Surrogate-model predictions

Calculations on the La_Ti-Se_O pair in rutile TiO2 with ML-estimated HSE06 (remark: shallow levels aren't counted) yield a thermodynamic charge transition level (+1/-1) from the valence band of 1.33 eV.
Calculations on substitutional Lu on the W site paired with Ca substituting for W at nearest-neighbour distance in 2H-WSe2 with ML-HSE06 (remark: shallow levels aren't counted) yield an energy of the +1/0 transition above the valence band top of 0.26 eV.